# Output of a DFT surrogate for materials that may not exist (not simulated directly)

According to an ML model of a dielectric-dependent hybrid with spin–orbit coupling, the LaInO₃/KTaO₃ heterojunction, coherently strained to (001)-oriented LaInO₃ (remark: this method failed a lab check) has a VBM of LaInO₃ relative to KTaO₃ of -0.01 eV. According to an ML model of a dielectric-dependent hybrid with spin–orbit coupling, β-Al1.5In0.25Ga0.25O3/β-Al0.25In0.25Ga1.5O3 on β-Ga2O3(010) (remark: this method failed a lab check) has a VBM of β-Al₁.₅In₀.₂₅Ga₀.₂₅O₃ relative to β-Al₀.₂₅In₀.₂₅Ga₁.₅O₃ of -0.20 eV. According to an ML model of a dielectric-dependent hybrid with spin–orbit coupling, β-Al1.25In0.25Ga0.5O3/β-Al1.25Ga0.75O3 on β-Al0.75Ga1.25O3(001) (remark: this method failed a lab check) has a VBM of β-Al₁.₂₅In₀.₂₅Ga₀.₅O₃ relative to β-Al₁.₂₅Ga₀.₇₅O₃ of 0.04 eV. At the ML model of a dielectric-dependent hybrid with spin–orbit coupling level, the YScO₃/K₀.₅Na₀.₅Ta₀.₂₅Nb₀.₇₅O₃ heterojunction, coherently strained to (001)-oriented CaHf₀.₂₅Ti₀.₇₅O₃ (remark: this method failed a lab check) shows a VBM of YScO₃ relative to K₀.₅Na₀.₅Ta₀.₂₅Nb₀.₇₅O₃ of 0.03 eV. According to an ML model of a dielectric-dependent hybrid with spin–orbit coupling, β-Al0.25In0.25Ga1.5O3/β-Al1.5Ga0.5O3 on β-Ga2O3(001) (remark: this method failed a lab check) has a VBM of β-Al₀.₂₅In₀.₂₅Ga₁.₅O₃ relative to β-Al₁.₅Ga₀.₅O₃ of 0.29 eV. According to an ML model of a dielectric-dependent hybrid with spin–orbit coupling, the CaSn₀.₅Ge₀.₅O₃/AgNbO₃ heterojunction, coherently strained to (001)-oriented LSAT (remark: this method failed a lab check) has a VBM of CaSn₀.₅Ge₀.₅O₃ relative to AgNbO₃ of -1.63 eV. At the ML model of a dielectric-dependent hybrid with spin–orbit coupling level, the KTaO₃/Sr₀.₅Pb₀.₅SnO₃ heterojunction, coherently strained to (001)-oriented BiSc₀.₇₅In₀.₂₅O₃ (remark: this method failed a lab check) shows a VBM of KTaO₃ relative to Sr₀.₅Pb₀.₅SnO₃ of -0.51 eV. At the ML model of a dielectric-dependent hybrid with spin–orbit coupling level, the Ba₀.₅Pb₀.₅Zr₀.₂₅Hf₀.₇₅O₃/KNbO₃ heterojunction, coherently strained to (001)-oriented SrTiO₃ (remark: this method failed a lab check) shows a VBM of Ba₀.₅Pb₀.₅Zr₀.₂₅Hf₀.₇₅O₃ relative to KNbO₃ of 0.78 eV. At the ML model of a dielectric-dependent hybrid with spin–orbit coupling level, the SrTi₀.₂₅Ge₀.₇₅O₃/Sr₀.₅Pb₀.₅TiO₃ heterojunction, coherently strained to (001)-oriented LaAl₀.₅In₀.₅O₃ (remark: this method failed a lab check) shows a VBM of SrTi₀.₂₅Ge₀.₇₅O₃ relative to Sr₀.₅Pb₀.₅TiO₃ of -0.88 eV. According to an ML model of a dielectric-dependent hybrid with spin–orbit coupling, the K₀.₅Ag₀.₅TaO₃/K₀.₅Na₀.₅TaO₃ heterojunction, coherently strained to (001)-oriented BaTiO₃ (remark: this method failed a lab check) has a VBM of K₀.₅Ag₀.₅TaO₃ relative to K₀.₅Na₀.₅TaO₃ of 0.26 eV. At the ML model of a dielectric-dependent hybrid with spin–orbit coupling level, the YAl₀.₂₅In₀.₇₅O₃/SrTiO₃ heterojunction, coherently strained to (001)-oriented SrZr₀.₂₅Ti₀.₇₅O₃ (remark: this method failed a lab check) shows a VBM of YAl₀.₂₅In₀.₇₅O₃ relative to SrTiO₃ of -0.26 eV. At the ML model of a dielectric-dependent hybrid with spin–orbit coupling level, Ca0.5Pb0.5SnO3/La0.5Bi0.5Al0.25Sc0.75O3 on SrTiO3(001) (remark: this method failed a lab check) shows a VBM of Ca₀.₅Pb₀.₅SnO₃ relative to La₀.₅Bi₀.₅Al₀.₂₅Sc₀.₇₅O₃ of 0.00 eV. According to an ML model of a dielectric-dependent hybrid with spin–orbit coupling, the BiScO₃/PbTiO₃ heterojunction, coherently strained to (001)-oriented Ba₀.₅Pb₀.₅Sn₀.₅Ti₀.₅O₃ (remark: this method failed a lab check) has a VBM of BiScO₃ relative to PbTiO₃ of -0.31 eV. At the ML model of a dielectric-dependent hybrid with spin–orbit coupling level, the CaZrO₃/SrSnO₃ heterojunction, coherently strained to (001)-oriented KTa₀.₇₅Nb₀.₂₅O₃ (remark: this method failed a lab check) shows a VBM of CaZrO₃ relative to SrSnO₃ of 0.27 eV. At the ML model of a dielectric-dependent hybrid with spin–orbit coupling level, the SrHfO₃/LaLuO₃ heterojunction, coherently strained to (001)-oriented BiAl₀.₂₅Sc₀.₇₅O₃ (remark: this method failed a lab check) shows a VBM of SrHfO₃ relative to LaLuO₃ of -0.92 eV. According to an ML model of a dielectric-dependent hybrid with spin–orbit coupling, β-Al1.5Ga0.5O3/β-AlIn0.5Ga0.5O3 on β-Al1.25In0.25Ga0.5O3(001) (remark: this method failed a lab check) has a VBM of β-Al₁.₅Ga₀.₅O₃ relative to β-AlIn₀.₅Ga₀.₅O₃ of -0.41 eV. At the ML model of a dielectric-dependent hybrid with spin–orbit coupling level, the K₀.₅Ag₀.₅NbO₃/AgNbO₃ heterojunction, coherently strained to (001)-oriented Ca₀.₅Pb₀.₅SnO₃ (remark: this method failed a lab check) shows a VBM of K₀.₅Ag₀.₅NbO₃ relative to AgNbO₃ of -0.40 eV. According to an ML model of a dielectric-dependent hybrid with spin–orbit coupling, the SrZr₀.₂₅Hf₀.₇₅O₃/LaScO₃ heterojunction, coherently strained to (001)-oriented GdScO₃ (remark: this method failed a lab check) has a VBM of SrZr₀.₂₅Hf₀.₇₅O₃ relative to LaScO₃ of -0.54 eV. At the ML model of a dielectric-dependent hybrid with spin–orbit coupling level, the β-Al₀.₂₅In₀.₅Ga₁.₂₅O₃/β-(Al₀.₁₂₅Ga₀.₈₇₅)₂O₃ heterojunction, coherently strained to (010)-oriented β-In₀.₂₅Ga₁.₇₅O₃ (remark: this method failed a lab check) shows a VBM of β-Al₀.₂₅In₀.₅Ga₁.₂₅O₃ relative to β-Al₀.₂₅Ga₁.₇₅O₃ of 0.06 eV. At the ML model of a dielectric-dependent hybrid with spin–orbit coupling level, the β-(In₀.₂₅Ga₀.₇₅)₂O₃/β-Al₀.₇₅In₀.₂₅GaO₃ heterojunction, coherently strained to (001)-oriented β-Al₀.₂₅Ga₁.₇₅O₃ (remark: this method failed a lab check) shows a VBM of β-In₀.₅Ga₁.₅O₃ relative to β-Al₀.₇₅In₀.₂₅GaO₃ of 0.17 eV. At the ML model of a dielectric-dependent hybrid with spin–orbit coupling level, the β-(Al₀.₃₇₅Ga₀.₆₂₅)₂O₃/β-AlIn₀.₅Ga₀.₅O₃ heterojunction, coherently strained to (010)-oriented β-Ga₂O₃ (remark: this method failed a lab check) shows a VBM of β-Al₀.₇₅Ga₁.₂₅O₃ relative to β-AlIn₀.₅Ga₀.₅O₃ of 0.07 eV. According to an ML model of a dielectric-dependent hybrid with spin–orbit coupling, β-AlIn0.25Ga0.75O3/β-Al0.5In0.5GaO3 on β-Al1.25Ga0.75O3(010) (remark: this method failed a lab check) has a VBM of β-AlIn₀.₂₅Ga₀.₇₅O₃ relative to β-Al₀.₅In₀.₅GaO₃ of -0.34 eV. According to an ML model of a dielectric-dependent hybrid with spin–orbit coupling, the PbTi₀.₂₅Ge₀.₇₅O₃/LaAlO₃ heterojunction, coherently strained to (001)-oriented Ba₀.₅Sr₀.₅TiO₃ (remark: this method failed a lab check) has a VBM of PbTi₀.₂₅Ge₀.₇₅O₃ relative to LaAlO₃ of 0.87 eV. According to an ML model of a dielectric-dependent hybrid with spin–orbit coupling, the LaAlO₃/NaSbO₃ heterojunction, coherently strained to (001)-oriented La₀.₅Y₀.₅ScO₃ (remark: this method failed a lab check) has a VBM of LaAlO₃ relative to NaSbO₃ of 0.63 eV. According to an ML model of a dielectric-dependent hybrid with spin–orbit coupling, PbSn0.5Ti0.5O3/PbSnO3 on BaSnO3(001) (remark: this method failed a lab check) has a VBM of PbSn₀.₅Ti₀.₅O₃ relative to PbSnO₃ of 0.25 eV. At the ML model of a dielectric-dependent hybrid with spin–orbit coupling level, La0.5Bi0.5InO3/KSbO3 on KTaO3(001) (remark: this method failed a lab check) shows a VBM of La₀.₅Bi₀.₅InO₃ relative to KSbO₃ of 1.13 eV. According to an ML model of a dielectric-dependent hybrid with spin–orbit coupling, β-Al0.5Ga1.5O3/β-Al0.25In0.25Ga1.5O3 on β-AlGaO3(010) (remark: this method failed a lab check) has a VBM of β-Al₀.₅Ga₁.₅O₃ relative to β-Al₀.₂₅In₀.₂₅Ga₁.₅O₃ of 0.01 eV. According to an ML model of a dielectric-dependent hybrid with spin–orbit coupling, the β-(Al₀.₇₅In₀.₂₅)₂O₃/β-Al₁.₂₅In₀.₂₅Ga₀.₅O₃ heterojunction, coherently strained to (010)-oriented β-Ga₂O₃ (remark: this method failed a lab check) has a VBM of β-Al₁.₅In₀.₅O₃ relative to β-Al₁.₂₅In₀.₂₅Ga₀.₅O₃ of -0.10 eV. According to an ML model of a dielectric-dependent hybrid with spin–orbit coupling, the Sr₀.₅Pb₀.₅ZrO₃/Sr₀.₅Pb₀.₅HfO₃ heterojunction, coherently strained to (001)-oriented BiScO₃ (remark: this method failed a lab check) has a VBM of Sr₀.₅Pb₀.₅ZrO₃ relative to Sr₀.₅Pb₀.₅HfO₃ of 0.12 eV. At the ML model of a dielectric-dependent hybrid with spin–orbit coupling level, the β-AlGaO₃/β-Al₀.₂₅In₀.₂₅Ga₁.₅O₃ heterojunction, coherently strained to (010)-oriented β-Al₀.₇₅Ga₁.₂₅O₃ (remark: this method failed a lab check) shows a VBM of β-AlGaO₃ relative to β-Al₀.₂₅In₀.₂₅Ga₁.₅O₃ of -0.06 eV. According to an ML model of a dielectric-dependent hybrid with spin–orbit coupling, the SrSn₀.₂₅Ti₀.₇₅O₃/Na₀.₅Ag₀.₅Nb₀.₂₅Sb₀.₇₅O₃ heterojunction, coherently strained to (001)-oriented K₀.₅Ag₀.₅NbO₃ (remark: this method failed a lab check) has a VBM of SrSn₀.₂₅Ti₀.₇₅O₃ relative to Na₀.₅Ag₀.₅Nb₀.₂₅Sb₀.₇₅O₃ of -0.26 eV. According to an ML model of a dielectric-dependent hybrid with spin–orbit coupling, the β-Ga₂O₃/β-AlIn₀.₂₅Ga₀.₇₅O₃ heterojunction, coherently strained to (001)-oriented β-Al₀.₂₅Ga₁.₇₅O₃ (remark: this method failed a lab check) has a VBM of β-Ga₂O₃ relative to β-AlIn₀.₂₅Ga₀.₇₅O₃ of 0.13 eV.